| Crystal | Method | Remark | Density [g/cm³] |
|---|---|---|---|
| amorphous 51.5La<sub>2</sub>O<sub>3</sub>-37.9HfO<sub>2</sub>-10.6BaO (mol%) | ML-r²SCAN+rVV10 | a learned potential made the glass | 6.86 |
| amorphous Se70Ga30 oxide | ML-r²SCAN+rVV10 | a learned potential made the glass | 4.22 |
| amorphous 34.2Nb<sub>2</sub>O<sub>5</sub>-65.8BaO (mol%) | ML-r²SCAN+rVV10 | a learned potential made the glass | 4.94 |
| amorphous Zr65Hf35 oxynitride with 16% N | ML-r²SCAN+rVV10 | a learned potential made the glass | 7.01 |
| amorphous Hf72Ac22Ga6 oxynitride with 32% N | ML-r²SCAN+rVV10 | a learned potential made the glass | 8.78 |
| a-Ta<sub>0.51</sub>Y<sub>0.49</sub>O<sub>1.223</sub>N<sub>0.524</sub> | ML-r²SCAN+rVV10 | a learned potential made the glass | 7.21 |
| a-Sb<sub>57</sub>Te<sub>28</sub>Se<sub>15</sub> | ML-r²SCAN+rVV10 | a learned potential made the glass | 5.88 |
| amorphous Fe77P16B7 | ML-r²SCAN | a learned potential made the glass | 7.10 |
| a-In<sub>14</sub>Si<sub>20</sub>Se<sub>66</sub> | ML-r²SCAN+rVV10 | a learned potential made the glass | 4.05 |
| amorphous 31.6Al<sub>2</sub>O<sub>3</sub>-40.8HfO<sub>2</sub>-17.1CaO-10.5ZrO<sub>2</sub> (mol%) | ML-r²SCAN+rVV10 | a learned potential made the glass | 5.58 |
| amorphous 51.5TiO<sub>2</sub>-22.7Al<sub>2</sub>O<sub>3</sub>-25.8BaO (mol%) | ML-r²SCAN+rVV10 | a learned potential made the glass | 3.95 |
| amorphous Zn62Ge34Sn4 oxide | ML-r²SCAN+rVV10 | a learned potential made the glass | 5.16 |